Estimated by a model fitted to DFT

fluorite CaF2, vacancy-mediated Ta_Ca (V_Ca partner) with charge -1; ML-r2SCAN; migration barrier 2.38 eV
monoclinic ZrO2, Cu on Zr's site next to interstitial Cl; estimated HSE06; binding energy (attraction positive) for Cu_Zr(-1) + Cl_i(+1) → Cu_Zr–Cl_i(0) 1.63 eV
LaAlO3 (R-3c), Cr interstitial [+6], rhombohedral; surrogate r2SCAN; migration enthalpy 2.86 eV
α-quartz GeO2, one Na atom in place of a host Ge atom and Zn occupying one Ge site side by side; ML-predicted HSE06; Fermi-level-dependent binding energy at the host's own trapped hole's level 1.26 eV